Estimates, from a fitted model

Columns: ML-estimated ionization energy [eV]; ML-estimated shear modulus [GPa]; ML-estimated Young's modulus [GPa]
BaSrSF: 3.97 25.3 65
SrCa2Sb2: 3.90 19.1 47.4
H3Sb2I9: 6.05 5.6 14.2
MoCl6 [P-3m1]: 8.01 6.8 17.2
RbSnCl3 (rubidium tin trichloride) [Pm-3m]: 6.21 9.6 25.7
HfSe0.5O1.5: 6.67 75 190
Sr3Ga2Sb4: 4.18 21.9 55
NaLi2As: 3.37 26.4 61
MnH4Br2O2: 6.84 11.1 27.7
Se0.9S0.1: 5.79 9.6 25.1
TeCl2 (tellurium dichloride): 6.64 8.3 21.1